Surrogate-model predictions

1. ZnSe(100) [F-43m]/LiBr(100) [Fm-3m]: ML-estimated r2SCAN+rVV10 ideal work of separation 0.49 J/m^2
2. P63/mmc Zr(10-11) on Fm-3m VN(100): ML-estimated r2SCAN+rVV10 ideal work of separation 3.46 J/m^2
3. Pd4S(110) [P-421c]/FeNi(101) [P4/mmm]: ML-estimated r2SCAN+rVV10 ideal work of separation 3.51 J/m^2
4. P4/mmm TaRu(101) on Aea2 Si2CN4(100): ML-estimated r2SCAN+rVV10 (remark: this method failed a lab check: work of separation) ideal work of separation 2.59 J/m^2